Rough figures, taken from calculations and perturbed at random

{"formula": "monoclinic ZrO2", "case": "Nb_Zr-Sr_Zr pair", "xc": "approximate HSE06", "transition level above valence band (-2/-3) [eV]": 4.64}
{"formula": "bixbyite In2O3", "case": "Sn_In-Ti_In complex", "xc": "approximate HSE06", "binding energy (positive if they attract) (between neutral defects) [eV]": -0.47}
{"formula": "wurtzite GaN", "case": "B on Ga's site next to Mn on Ga's site", "xc": "approximate HSE06", "binding energy (positive if they attract) (B_Ga(0) + Mn_Ga(0) → B_Ga–Mn_Ga(0)) [eV]": 0.1}
{"formula": "HfO2", "sg": "Pca21", "case": "F substituting for O paired with an O vacancy", "xc": "approximate HSE06", "+2/+1 level below the conduction band minimum [eV]": 2.19}
{"formula": "α-Al2O3", "case": "Y-on-Al substitution paired with a vacancy left by a missing Al atom at nearest-neighbour distance", "xc": "approximate HSE06", "remark": "Y_Al–v_Al can rearrange into a lower defect; v_Al can rearrange into a lower defect", "binding energy with the Fermi level at the conduction band's bottom [eV]": 0.76}
{"formula": "wurtzite AlN", "case": "first-neighbour pair formed by an extra N atom between lattice sites and the N_i defect", "xc": "approximate HSE06", "location of ε(+2/+1) above the valence band edge [eV]": 1.54}
{"formula": "4H-SiC", "case": "complex of phosphorus at a silicon site and a C_i interstitial", "xc": "approximate HSE06", "location of ε(+1/0) above the valence band edge [eV]": 1.78}
{"formula": "zinc-blende GaAs", "case": "substitutional gallium on the arsenic sublattice paired with gallium substituting for arsenic", "xc": "approximate HSE06", "complex binding energy, Ga_As(-1) + Ga_As(-1) → Ga_As–Ga_As(-2) [eV]": 0.99}
{"formula": "crystalline InGaZnO4, with Ga and Zn ordered in rows", "case": "Ga_Zn-W_In pair", "xc": "approximate HSE06", "thermodynamic charge transition level (+3/+2) from the valence band [eV]": 2.5}
{"formula": "h-BN", "sg": "P63/mmc", "case": "B_N-Si_B complex", "xc": "approximate HSE06", "charge-conserving binding energy for B_N(-1) + Si_B(+1) → B_N–Si_B(0) [eV]": 1.59}
{"formula": "BeO", "sg": "P63mc", "case": "interstitial Fe diffusion, wurtzite, charge 0, unpaired electrons: 2", "xc": "approximate r2SCAN", "migration barrier (within the (0 0 1) plane) [eV]": 0.15}
{"formula": "β-Ga2O3", "case": "S on the O sublattice and an extra H atom between lattice sites on neighbouring sites", "xc": "approximate HSE06", "fixed-charge binding energy for S_O(+2) + H_i(+1) → S_O–H_i(+3) [eV]": -0.09}
{"formula": "bixbyite Y2O3", "case": "V_O defect and the F_O substitutional defect on neighbouring sites", "xc": "approximate HSE06", "+2/+1 ionization level above the VBM [eV]": 4.22}
{"formula": "Hf0.5Zr0.5O2 in hafnia's polar orthorhombic form, with Hf and Zr in alternate (001) planes", "case": "La_Zr-W_Hf pair", "xc": "approximate HSE06", "binding energy (positive if they attract) (La_Zr(-1) + W_Hf(-2) → La_Zr–W_Hf(-3)) [eV]": -0.31}
{"formula": "Si-I", "case": "complex of substitutional B on the Si sublattice and substitutional Pt on the Si sublattice", "xc": "approximate HSE06", "+1/0 thermodynamic level below the CBM [eV]": 0.61}
{"formula": "Sc2O3", "sg": "Ia-3", "case": "migration of interstitial Br, bixbyite, charge +1", "xc": "approximate r2SCAN", "migration enthalpy (in all three dimensions) [eV]": 1.53}